Rough figures, taken from calculations and perturbed at random.

Density functional theory with approximate r2SCAN+rVV10 with HSE06 band edges puts the φBp for the ZrC(100)/ML α-In2Se3 (octahedral In down) contact (remark: this method failed a lab check: a barrier's change between two contacts, against spectra) at about 2.0 eV.
The short answer is that the approximate r2SCAN+rVV10 with HSE06 band edges φBp for P41212 Ti5Si4(001) on Cmcm SnSe(010) (remark: this method failed a lab check: a barrier's change between two metals on one substrate) is about 0.59 eV.
Approximate r2SCAN with HSE06 band edges φBp for Au3In on Ga2AsSb(001) (remark: this method failed its lab check): 0.5 eV.
Going by approximate r2SCAN with HSE06 band edges, the φBp for a TaIr/AlGaSb2(001) Schottky junction (remark: this method failed its lab check) should be -0.04 eV.
Here the φBp for a BeCu/c-BN(110) Schottky junction (remark: this method failed its lab check) is given by approximate r2SCAN with HSE06 band edges as 2.94 eV.
Estimated φBp for an YGa2/AlSb(110) Schottky junction (remark: this method failed its lab check) (approximate r2SCAN with HSE06 band edges): about 0.69 eV.
Result for PdHg(101) on top of LiH(100) (remark: this method failed a lab check: a barrier's change between two metals on one substrate), approximate r2SCAN+rVV10 with HSE06 band edges level, φBp: about 2.0 eV.
With the approximate r2SCAN+rVV10 with HSE06 band edges functional, the φBp for FePt(001) on top of cubic GeTe(100) (remark: this method failed a lab check: a barrier's change between two metals on one substrate) works out to -0.36 eV.
For a system consisting of PdTe on β-Ga2O3(100) (remark: this method failed its lab check), the approximate r2SCAN with HSE06 band edges φBp is 2.97 eV.
Method: approximate r2SCAN+rVV10 with HSE06 band edges; property: φBp; structure: NiB(111) on top of Pr2O2S(01-11) (remark: this method failed a lab check: a barrier's change between two metals on one substrate; 4f levels left out); value: 2.86 eV.
Property: φBp; system: Co2Si(100) on top of AgYTe2(001) (remark: this method failed a lab check: a barrier's change between two metals on one substrate); approximate r2SCAN+rVV10 with HSE06 band edges value: 0.25 eV.
With the approximate r2SCAN+rVV10 with HSE06 band edges functional, the φBp for Al(111) on top of ScPO4(110) (remark: this method failed a lab check: a barrier's change between two metals on one substrate) works out to 4.9 eV.
